Neural-network predictions for materials that may not exist (not simulated directly):

According to ML-DFT (r2SCAN), the (211) surface of CsSiTe2 (I-42m) has an ionization energy of 4.2 eV.
According to ML-HSE06 + spin-orbit coupling, the interface of GaP with GaAsSb (81.25% Sb) on GaAs(001) (remark: this method failed a lab check) has a valence band lineup (first layer measured from the second layer) of -1.2 eV.
At the ML-r²SCAN with HSE06's shift level, amorphous Te52La27Ti21 oxide (remark: a learned potential made the glass; this method failed a lab check) shows a predicted band gap energy by the Tauc method of 3.8 eV.
According to ML-DFT (r2SCAN), an amorphous SiO$_{2}$/HfO$_{2}$ stack with an oxide layer whose cations are 75% niobium and 25% carbon (remark: a learned potential made the glass; this method failed a lab check; the HfO2 is largely crystalline) has a threshold voltage shift of -0.29 V.
According to ML-r²SCAN+rVV10, cubic CaO(100) with a tetragonal TeO$_{2}$(110) overlayer (remark: this method failed a lab check) has a separation work of 0.8 J m-2.
At the ML-r²SCAN+rVV10 with HSE06 band edges level, 1L antimonene contacted by ZrN(100) (remark: this method failed a lab check) shows a φ$_{Bn}$ of 0.5 eV.
According to ML-r²SCAN with HSE06 band edges, F on O's site in Fe2GeO5 (Pnma) (remark: further charges may be stable) has a trap level E$_{t}$ − E$_{v}$ (0/+) of 3.2 eV.
At the ML-DFT (r2SCAN) level, CuNiAl$_{2}$ (P-3m1, No. 164) shows a modulus of rigidity of 71 GPa.
According to ML-r²SCAN+rVV10, GeGaTe (001) (Pnna, No. 52) has a specific surface energy of 0.1 J m-2.
At the ML-r²SCAN+rVV10 level, ordered CsSn$_{0.5}$Ge$_{0.5}$S$_{2}$ (P-1, No. 2) shows a hole eff. mass of 2.9 m_e.
At the ML-DFT (r2SCAN) level, SrMgNi2 (Amm2) shows a Drude plasma frequency of 3.3 eV.
At the ML-r²SCAN+rVV10 level, BaSc$_{2}$S$_{4}$ (Cmcm, No. 63) shows a hole eff. mass of 0.9 m_e.
According to ML-r²SCAN+rVV10 with HSE06 band edges, Cmcm YSi(111) on I-42d CdSnAs2(110) (remark: this method failed a lab check) has a φ$_{Bn}$ of -0.4 eV.
According to ML-r²SCAN+U, Mn$_{5}$Ti$_{3}$O$_{16}$ (Cm, No. 8) has a modulus of rigidity of 79 GPa.
At the ML-r²SCAN+rVV10 level, monolayer h-BN on Ta(110) shows an unrelaxed W$_{sep}$ of 0.3 J m-2.
According to ML-r²SCAN and r²SCAN+rVV10, IrSbS (Pmn2$_{1}$, No. 31) has a static ε$_{r}$ of 19.
According to ML-HSE06 + spin-orbit coupling, Si0.96875Ge0.03125/In0.4375Ga0.5625P on GaAs(110) (remark: this method failed a lab check) has a conduction band lineup (second layer measured from the first layer) of 0.6 eV.
According to an ML model of the study of adsorption in HSE06 (starting from r²SCAN's structures), the (201) surface of V2NbBi (P4/mmm) has a HSE06 adsorption energy of H of -1.1 eV.
According to ML-DFT (r2SCAN), Sr$_{2}$RhPt$_{6}$B (R-3m, No. 166) has a predicted E$_{g}$ of 0.0 eV.
At the ML-hybrid DFT (HSE06) level, potassium tetrahydrogallate (112) (I4$_{1}$/a, No. 88) (from the bulk band edges) shows an ionization energy of 7.2 eV.
According to ML-r²SCAN with HSE06 band edges, YSe deposited on GaAs(100) (remark: this method failed a lab check) has a φ$_{Bn}$ of 0.7 eV.
At the ML-r²SCAN with hybrid band edges level, the Hf$_{0.6}$Pr$_{0.4}$O$_{1.31}$N$_{0.33}$/4H-SiC interface (remark: a learned potential made the glass; this method failed a lab check; 4f levels left out) shows a conduction band lineup (insulator measured from the semiconductor) of 0.2 eV.
According to ML-HSE06 + spin-orbit coupling, the interface of Al$_{0.875}$Ga$_{0.125}$P$_{0.125}$Sb$_{0.875}$ with ZnSeTe (93.75% Te) on InAs(001) (remark: this method failed a lab check) has a valence band lineup (first layer measured from the second layer) of 0.4 eV.
At the ML-RPBE level, Eu$_{2}$Cr$_{17}$ (100) (C2/m, No. 12) shows an O adsorption energy (RPBE) of -2.0 eV.